## Ag$_2$Ti$_6$O$_{13}$ [No. 177]
ML-r2SCAN results
r2SCAN high-frequency relative permittivity: 6.00

## LiEuIrH$_6$ [No. 216]
ML-HSE06 results
estimated E$_g$: 1.98 eV

## K12ZrAl9Ge9RuO40 [P-43n], at 300 K
ML-r2SCAN results
lattice contribution to thermal conductivity in the isotopically pure limit: 1.94 W/mK

## GaSb/In0.875Ga0.125As0.3125P0.6875 on InP(110)
ML-HSE06 with spin–orbit coupling results
remark: this method failed a lab check
conduction band offset ΔE$_c$ (positive if lower in GaSb): -0.52 eV